Surrogate-model predictions

Q: What does ML-estimated r2SCAN+rVV10 give for a film of CoSn2(110) on BaCO3(001) (remark: this method failed a lab check: work of separation)?
A: The work of separation is 0.4 J/m².

Task: estimate the ML-estimated r2SCAN+rVV10 result for a film of HfSi2(010) on ZnAl2O4(100) (remark: this method failed a lab check: work of separation).
Answer: work of separation 3 J/m²

Q: What does ML-estimated r2SCAN+rVV10 give for a film of RhSi(110) on CuBr(110) (remark: this method failed a lab check: work of separation)?
A: The work of separation is 0.9 J/m².

Q: What does ML-estimated r2SCAN+rVV10 give for R-3m CaCN2(01-12) on P42/nmc ZrO2(100)?
A: The work of separation is 1.9 J/m².